compound; space group; system; method; remark; result
cubic KMgF₃ (100)/tetragonal CuGaSe₂ (110) interface, lattice match 2; -; -; ML-r2SCAN+rVV10 with HSE06 band edges; -; valence band lineup (KMgF₃ measured from CuGaSe₂) -4.40 eV
monoclinic Ba₃PdGa; #12; -; ML-DFT (r2SCAN); -; plasma energy ħω_p 1.82 eV
Fm-3m YH2(111) on R3m InSe(0001); -; -; ML-r2SCAN+rVV10; this method failed a lab check; interfacial work of separation 0.84 J/m2
ZnTiO₃ (101̄4)–Pt (001) interface; -; -; ML-r2SCAN+rVV10; this method failed a lab check; interfacial work of separation 1.27 J/m2
rhombohedral LiRhO₂ (0001)/cubic BeSe (111)B interface, lattice match 4; -; -; ML-r2SCAN+rVV10 with HSE06 band edges; -; valence band lineup (LiRhO₂ measured from BeSe) -1.21 eV
orthorhombic ZrTi₂Ge; #63; (100) facet; ML-DFT (r2SCAN); -; γ_surf 2.13 J/m2
hexagonal potassium diselenide; #189; -; ML-r2SCAN and r2SCAN+rVV10; -; static ε_r 5.54
triclinic NaGa₂Sn₂ClF₁₄; #2; -; ML-hybrid DFT (HSE06); -; predicted energy gap 4.90 eV
orthorhombic Ba₃Ga₂As₄; #62; (132) facet, from the bulk band edges; ML-r2SCAN+rVV10; -; valence band maximum below the vacuum level 3.44 eV
NaCN; Pmmn; (001) surface, from the bulk band edges; ML-hybrid DFT (HSE06); -; valence band maximum below the vacuum level 7.78 eV
triclinic MnSiP₅; #1; manganese diffusion via vacancies, ion charge: 2, path: the easiest; ML-r2SCAN+rVV10 on a learned potential's paths; -; activation energy for migration 2.98 eV
orthorhombic Zr₃Ni₆Si₅; #59; -; ML-DFT (r2SCAN); -; plasma energy ħω_p 2.26 eV